Rough figures, taken from calculations and perturbed at random.

Based on approximate r2SCAN, the upper bound on the migration barrier (in all three dimensions) for migration of the Ca_Al–v_Al pair in alumina (C2/m, θ-phase, -4 charge state) (remark: r2SCAN's barrier changed by +0.33 eV from the smaller supercell to the larger, so it may not be converged in the cell's size) is estimated at about 3.70 eV.
If approximate r2SCAN is used for migration of the B_C–v_C pair in silicon carbide (P6_3mc, 4H, -1 charge state), the resulting upper bound on the migration barrier (in all three dimensions) is about 4.38 eV.
In approximate r2SCAN, the upper bound on the migration barrier (in all three dimensions) associated with Fe_i migration in tin monoxide (P4/nmm, tetragonal, +1 charge state, unpaired electrons: 3) is about 0.6 eV.
The approximate r2SCAN value of the upper bound on the migration barrier (within the (1 1 0) plane) for migration of the Sc_Ge–v_Ge pair in germanium dioxide (P4_2/mnm, rutile, -5 charge state) (remark: The guest and the vacancy have formal charges of one sign, so they may repel, and be kept together only by the definition) is 2.82 eV.
Question: For Ag_i migration in IGZO (P2/m, ordered crystalline, +2 charge state, unpaired electrons: 1) (remark: In r2SCAN a form with the displaced host atom further from the guest, or the host further rearranged, lies up to 0.2 eV below the lowest compact form), what is the upper bound on the migration barrier (within the (0 0 1) plane) in approximate r2SCAN? Answer: 0.47 eV.
For La migration by the vacancy mechanism in TiO2 (I41/amd, anatase, on Ti's site, paired with a vacancy of Ti, charge -5), approximate r2SCAN gives the upper bound on the migration barrier (in all three dimensions) as about 2.6 eV.
The approximate r2SCAN data give the upper bound on the migration barrier (in all three dimensions) for B_i migration in InGaAs2 (P-4m2, ordered zinc-blende, +1 charge state) as about 1.66 eV.
In the approximate r2SCAN description of Be migration by the interstitial mechanism in HfZrO4 (Pc, ordered ferroelectric, charge +2), the upper bound on the migration barrier (in all three dimensions) is about 2.9 eV.
The approximate r2SCAN data give the upper bound on the migration barrier (in all three dimensions) for Cr_i migration in zirconium silicate (I4_1/amd, zircon-type, +3 charge state, unpaired electrons: 3) as 2.6 eV.
The approximate r2SCAN value of the upper bound on the migration barrier (in all three dimensions) for Mn_i migration in tungsten diselenide (P6_3/mmc, bulk 2H, +2 charge state, unpaired electrons: 5) is about 3.61 eV.
Within the approximate r2SCAN approximation, the upper bound on the migration barrier (in all three dimensions) for migration of the Mo_Ta–v_Ta pair in tantalum nitride (P-6m2, WC-type) takes the value 3.96 eV.
Within approximate r2SCAN, the upper bound on the migration barrier (in all three dimensions) for Br_i migration in yttrium oxyfluoride (R-3m, rhombohedral, -1 charge state) (remark: In r2SCAN a form with the displaced host atom further from the guest, or the host further rearranged, lies up to 0.3 eV below the lowest compact form) comes to about 2.9 eV.
